According to ML-r²SCAN, Sc7Ti2TaN10 in No. 194 has a bulk modulus of 240 GPa.